These calculated values have been blurred a little, so none is exact

approximate HSE06 run on monoclinic HfO2, vacancy left by a missing O atom directly beside the Sc_Hf substitutional defect finished: fixed-charge binding energy (q = 0) = 0.59 eV
approximate HSE06 run on A-La2O3, Si on the La sublattice as a nearest neighbour of a vacancy on the O sublattice finished: charge-conserving binding energy for Si_La(+1) + v_O(0) → Si_La–v_O(+1) = 0.35 eV
approximate HSE06 run on zinc-blende SiGe, As substituting for Si paired with a single Ge vacancy at nearest-neighbour distance, an ordered alloy (remark: As_Si–v_Ge(0) can rearrange into a lower defect; v_Ge(-1) can rearrange into a lower defect) finished: stabilization energy of the pair in As_Si(+1) + v_Ge(-1) → As_Si–v_Ge(0) = 1.28 eV
approximate HSE06 run on 4H-SiC, interstitial N directly beside a single N interstitial (remark: N_i can rearrange into a lower defect) finished: complex binding energy for total charge 0 = 2.63 eV
approximate HSE06 run on alpha-quartz SiO2 (P3221), Ga on Si's site next to S on O's site finished: binding energy (attraction positive) for Ga_Si(+1) + S_O(+1) → Ga_Si–S_O(+2) = 3.86 eV
approximate HSE06 run on InGaZnO4 (P2/m), Sn_Ga-V_In complex, an ordered alloy (remark: the host may rearrange around Sn_Ga–v_In(+1); Sn_Ga–v_In can rearrange into a lower defect; the host may rearrange around v_In(0)) finished: complex binding energy, Sn_Ga(+1) + v_In(0) → Sn_Ga–v_In(+1) = 0.34 eV
approximate HSE06 run on wurtzite GaN, complex of a Sc_Ga substitution and Sn substituting for Ga finished: pair binding energy at total charge +1 = 0.17 eV
approximate HSE06 run on cubic GaAs, Ga in place of one As atom next to N replacing an As atom finished: pair binding energy (Ga_As(+1) + N_As(0) → Ga_As–N_As(+1)) = 0.2 eV
approximate HSE06 run on α-Al2O3, C in place of one O atom paired with Cl in place of one O atom finished: association energy for C_O(0) + Cl_O(+1) → C_O–Cl_O(+1) = 0.49 eV
approximate HSE06 run on zircon (ZrSiO4), F_O-Y_Zr pair (remark: the host may rearrange around F_O–Y_Zr(-2); the host may rearrange around F_O(-1)) finished: binding energy at E_F = the host's own trapped electron's level = -0.15 eV
approximate HSE06 run on HfZrO4 (Pc), Ga substituting for Hf paired with a Sc_Hf substitution, an ordered alloy (remark: the host may rearrange around Ga_Hf–Sc_Hf(0)) finished: binding energy (positive if they attract) (Ga_Hf(0) + Sc_Hf(0) → Ga_Hf–Sc_Hf(0)) = 0.66 eV
approximate HSE06 run on bixbyite In2O3 (Ia-3), complex of a Zn atom occupying an In site and Zr substituting for In finished: complex binding energy for total charge 0 = 0.47 eV